# Approximate values from a learned model (not calculations)

| compound | space group | system | theory | remark | trap level Et − Ev (0/−1) [eV] |
|---|---|---|---|---|---|
| Al2AsP | R3m, #160 | aluminum-site vacancy | ML-hybrid DFT (HSE06) | further charges may be stable | 0.90 |
| BiIn2GaS6 | P21/m, #11 | magnesium replacing gallium | ML-r2SCAN+rVV10 with HSE06 band edges | further charges may be stable | 0.47 |
| C18H21N | P-1, #2 | nitrogen-site vacancy | ML-DD-RSH-CAM | further charges may be stable | 4.89 |
| Cu2MgSiSe4 | I-42m, #121 | silicon-on-copper antisite | ML-r2SCAN+rVV10 with HSE06 band edges | further charges may be stable | 1.78 |
| La2Hf2O7 | Fd-3m, #227 | magnesium replacing lanthanum | ML-r2SCAN with HSE06 band edges | further charges may be stable | 0.84 |
| SnThO4 | I41/a, #88 | niobium replacing thorium | ML-hybrid DFT (HSE06) | further charges may be stable | 4.49 |
| defect chalcopyrite ZnAl2Te4 | - | magnesium replacing aluminum | ML-DD-RSH-CAM | further charges may be stable | 0.20 |
| Li2GeS3 | P212121, #19 | aluminum replacing germanium | ML-r2SCAN with HSE06 band edges | further charges may be stable | 1.07 |
| Na5Zn2SbP2O12 | P-1, #2 | aluminum replacing phosphorus | ML-hybrid DFT (HSE06) | further charges may be stable | 1.12 |
| CdZnGe2P4 | I-4, #82 | lithium replacing zinc | ML-r2SCAN with HSE06 band edges | further charges may be stable | 0.02 |
| BaSrZn2O2Se2 | P3m1, #156 | nitrogen replacing oxygen | ML-r2SCAN with HSE06 band edges | further charges may be stable | 1.90 |
| CsGa3Te4 | P2/m, #10 | hydrogen interstitial defect | ML-r2SCAN with HSE06 band edges | further charges may be stable | 0.82 |